# Machine-learning estimates for known or invented materials (not first-principles results)

ZnAl$_2$SiN$_4$ [#121], at 300 K
functional: ML-DFT-r2SCAN
κ$_{ph}$ with boundary scattering for 100 nm grains: 25 W m⁻¹ K⁻¹

YScMn$_2$O$_7$ [#227], at 300 K
functional: ML-r²SCAN+U
κ$_{ph}$ with boundary scattering for 100 nm grains: 3.3 W m⁻¹ K⁻¹

ScB$_3$O$_6$ [#15], at 300 K
functional: ML-DFT-r2SCAN
κ$_{ph}$ with boundary scattering for 100 nm grains: 5 W m⁻¹ K⁻¹

WSnRuO$_6$ [#102], at 300 K
functional: ML-r²SCAN+U
κ$_{ph}$ with boundary scattering for 100 nm grains: 9 W m⁻¹ K⁻¹

PbNiF$_6$ [#148], at 300 K
functional: ML-r²SCAN+U
κ$_{ph}$ with boundary scattering for 100 nm grains: 4.2 W m⁻¹ K⁻¹

GeS2 [P63/mmc], at 300 K
functional: ML-r²SCAN+rVV10
κ$_{ph}$ with boundary scattering for 100 nm grains: 6 W m⁻¹ K⁻¹

Ta$_6$FeMo$_4$Au$_2$O$_{24}$ [#12], at 300 K
functional: ML-r²SCAN+U
κ$_{ph}$ with boundary scattering for 100 nm grains: 2.5 W m⁻¹ K⁻¹

Sr$_5$CaS$_6$ [#12], at 300 K
functional: ML-r²SCAN+rVV10
κ$_{ph}$ with boundary scattering for 100 nm grains: 4.3 W m⁻¹ K⁻¹

BiS$_3$ [#11], at 300 K
functional: ML-r²SCAN+rVV10
κ$_{ph}$ with boundary scattering for 100 nm grains: 1.2 W m⁻¹ K⁻¹

Na3Y3ZrS8 [R-3m], at 300 K
functional: ML-DFT-r2SCAN
κ$_{ph}$ with boundary scattering for 100 nm grains: 1.9 W m⁻¹ K⁻¹

BaMn$_3$(P$_2$O$_7$)$_2$ [#14], at 300 K
functional: ML-r²SCAN+U
κ$_{ph}$ with boundary scattering for 100 nm grains: 1.8 W m⁻¹ K⁻¹

PrTeF [P4/nmm], at 300 K
functional: ML-DFT-r2SCAN
κ$_{ph}$ with boundary scattering for 100 nm grains: 2.8 W m⁻¹ K⁻¹

Na$_2$PbCl$_6$ [#225], at 300 K
functional: ML-r²SCAN+rVV10
κ$_{ph}$ with boundary scattering for 100 nm grains: 0.7 W m⁻¹ K⁻¹

AuIn$_5$Se$_4$S$_4$ [#111], at 300 K
functional: ML-r²SCAN+rVV10
κ$_{ph}$ with boundary scattering for 100 nm grains: 0.8 W m⁻¹ K⁻¹

K$_2$SnO$_3$ [#62], at 300 K
functional: ML-DFT-r2SCAN
κ$_{ph}$ with boundary scattering for 100 nm grains: 1.4 W m⁻¹ K⁻¹

Ba$_2$V$_3$O$_8$ [#1], at 300 K
functional: ML-r²SCAN+U
κ$_{ph}$ with boundary scattering for 100 nm grains: 1.6 W m⁻¹ K⁻¹

PdCr$_2$O$_6$ [#58], at 300 K
functional: ML-DFT-r2SCAN
κ$_{ph}$ with boundary scattering for 100 nm grains: 15 W m⁻¹ K⁻¹

Ca$_2$Si [#62], at 300 K
functional: ML-DFT-r2SCAN
κ$_{ph}$ with boundary scattering for 100 nm grains: 2.0 W m⁻¹ K⁻¹

Mg4TeSe3 [R3m], at 300 K
functional: ML-r²SCAN+rVV10
κ$_{ph}$ with boundary scattering for 100 nm grains: 7 W m⁻¹ K⁻¹

RhSeF [P3m1], at 300 K
functional: ML-r²SCAN+rVV10
κ$_{ph}$ with boundary scattering for 100 nm grains: 12 W m⁻¹ K⁻¹

BaB$_2$Te$_2$S$_2$ [#66], at 300 K
functional: ML-r²SCAN+rVV10
κ$_{ph}$ with boundary scattering for 100 nm grains: 1.7 W m⁻¹ K⁻¹

Fr$_{13}$Mn$_3$CrCl$_{21}$ [#15], at 300 K
functional: ML-r²SCAN+U+rVV10
κ$_{ph}$ with boundary scattering for 100 nm grains: 0.34 W m⁻¹ K⁻¹

Ac2O3 [P-3m1], at 300 K
functional: ML-DFT-r2SCAN
κ$_{ph}$ with boundary scattering for 100 nm grains: 3.1 W m⁻¹ K⁻¹

Ti$_2$Mn$_2$CoRhGe$_2$ [#115], at 300 K
functional: ML-DFT-r2SCAN
κ$_{ph}$ with boundary scattering for 100 nm grains: 13 W m⁻¹ K⁻¹

Ca$_2$NiRhO$_6$ [#14], at 300 K
functional: ML-r²SCAN+U
κ$_{ph}$ with boundary scattering for 100 nm grains: 3.7 W m⁻¹ K⁻¹

ordered Zn$_{0.5}$Hg$_{0.5}$S [#56], at 300 K
functional: ML-DFT-r2SCAN
κ$_{ph}$ with boundary scattering for 100 nm grains: 1.0 W m⁻¹ K⁻¹

Zn$_2$In$_2$Te$_5$ [#164], at 300 K
functional: ML-r²SCAN+rVV10
κ$_{ph}$ with boundary scattering for 100 nm grains: 1.1 W m⁻¹ K⁻¹

SnAgScS$_4$ [#74], at 300 K
functional: ML-DFT-r2SCAN
κ$_{ph}$ with boundary scattering for 100 nm grains: 1.4 W m⁻¹ K⁻¹

NaTlZn4Ga2Se8 [I-42m], at 300 K
functional: ML-DFT-r2SCAN
κ$_{ph}$ with boundary scattering for 100 nm grains: 0.8 W m⁻¹ K⁻¹

Y$_2$HfO$_5$ [#62], at 300 K
functional: ML-DFT-r2SCAN
κ$_{ph}$ with boundary scattering for 100 nm grains: 3.8 W m⁻¹ K⁻¹

YAgHfS$_4$ [#74], at 300 K
functional: ML-DFT-r2SCAN
κ$_{ph}$ with boundary scattering for 100 nm grains: 1.3 W m⁻¹ K⁻¹